# ML estimates for real and hypothetical materials

When amorphous Si0.47La0.36Y0.17O1.735 is calculated with ML-r2SCAN (remark: a learned potential made the glass), the formation energy is -3.40 eV/atom.